Estimated by a model fitted to DFT

YH<sub>2</sub>(110) covered by TbHg(111) was studied in ML-predicted r2SCAN+rVV10, where its work of separation equals 1.94 J/m². K<sub>2</sub>SnCl<sub>6</sub>(111) covered by Co<sub>2</sub>FeAl(111) was studied in ML-predicted r2SCAN+rVV10 (remark: this method failed a lab check: work of separation), where its work of separation equals 1.27 J/m². Within ML-predicted r2SCAN+rVV10, I41md NbP(001) on R-3m B6O(01-12) (remark: this method failed a lab check: work of separation) is found to have a work of separation of 4.19 J/m². MnO<sub>2</sub>(101) covered by Be(0001) was studied in ML-predicted r2SCAN+rVV10 (remark: this method failed a lab check: work of separation), where its work of separation equals 2.91 J/m².